ML-r2SCAN meta-GGA gives Ba2Sc8Cu7Pd2Pt (space group Amm2) a maximum Drude plasma frequency of 3.31 eV.
ML-r2SCAN meta-GGA gives Zr6Al8CrCl3 (space group P-3) a maximum Drude plasma frequency of 2.31 eV.
ML-r2SCAN meta-GGA predicts that Co14NiPd (space group Amm2) has a maximum Drude plasma frequency of 6.01 eV.
ML-r2SCAN meta-GGA gives BaMg4Au2 (space group P42/mnm) a maximum Drude plasma frequency of 4.78 eV.
ML-r2SCAN meta-GGA gives BiZn2In (space group R3m) a maximum Drude plasma frequency of 7.06 eV.
ML-r2SCAN meta-GGA predicts that CaRh9Zn2 (space group P4/mbm) has a maximum Drude plasma frequency of 4.31 eV.
ML-r2SCAN meta-GGA gives Sr3AgAl3 (space group C2/m) a maximum Drude plasma frequency of 3.45 eV.
ML-r2SCAN meta-GGA predicts that Zr3Ti3AgIr13 (space group Pmn2_1) has a maximum Drude plasma frequency of 3.70 eV.